Surrogate-model predictions for possibly hypothetical materials (not first-principles results)

crystal & symmetry & case & theory & remark & result \\
\hline
tetragonal VAg$_{8}$(301) surface & I4/mmm & - & ML-RPBE & - & adsorption energy of CO by RPBE -0.7 eV \\
ScBi32Se9 & P1 & - & ML-r2SCAN meta-GGA & - & plasma frequency 1.8 eV \\
Lu5ZnBi3S13 & Pnma & - & ML-r2SCAN meta-GGA & without LO-TO splitting & highest zone-center phonon frequency 353 cm⁻¹ \\
monoclinic AuSbSO$_{2}$F$_{6}$ & P2$_{1}$/c & - & ML-r2SCAN meta-GGA & - & estimated band gap 2.3 eV \\
tetragonal CuZn$_{7}$Se$_{8}$ & P4/mmm & - & ML-HSE06 hybrid DFT & - & estimated band gap 0.0 eV \\
monoclinic SbPSe$_{3}$ & C2/m & - & ML-r2SCAN+rVV10 & - & mean lattice thermal conductivity with one isotope of each element at 300 K by the Boltzmann equation in r2SCAN 1.3 W/(m K) \\
pirquitasite (AZTS) & I-4 & P at the S position ($\mathrm{P_{S}}$) & ML-r2SCAN with HSE06 band edges & further charges may be stable & transition level above valence band (0/-1) 1.1 eV \\
triclinic RbPSeS$_{2}$ & P1 & T/K = 300 & ML-r2SCAN+rVV10 & - & isotopically pure lattice thermal conductivity 0.5 W/(m K) \\